compound & symmetry & method & elastic constant (C33) [GPa] \\
\hline
tetragonal La$_2$CaP$_2$ & I4/mmm, tetragonal & ML-r²SCAN & 118 \\
tetragonal MnCoZn$_2$ & I4/mmm, tetragonal & ML-r²SCAN & 169 \\
rhombohedral C$_{15}$H$_{24}$I$_2$FeN$_{24}$Al$_8$ & R3, rhombohedral & ML-r2SCAN+rVV10 & 33 \\
orthorhombic Ga$_3$NiGe$_2$ & Cmmm, orthorhombic & ML-r²SCAN & 143 \\
orthorhombic Li$_2$PtO$_2$ & Immm, orthorhombic & ML-r²SCAN & 175 \\
triclinic Ag$_2$CrF$_8$ & P$\bar{1}$, triclinic & ML-r²SCAN & 87 \\
triclinic MgNi$_3$O$_7$ & P$\bar{1}$, triclinic & ML-r²SCAN & 144 \\
hexagonal Pt$_3$RhPd$_2$Sn$_3$ & P$\bar{6}$2m, hexagonal & ML-r²SCAN & 212 \\
tetragonal Nd$_{10}$Au$_3$As$_8$O$_{10}$ & I4/m, tetragonal & ML-r²SCAN & 142 \\
hexagonal Nb$_4$SnTa$_2$S & P$\bar{6}$m2, hexagonal & ML-r²SCAN & 262 \\
tetragonal Pd$_2$NiCu & P4/mmm, tetragonal & ML-r²SCAN & 210 \\
tetragonal NiZr$_4$Ag & P4/mmm, tetragonal & ML-r²SCAN & 138 \\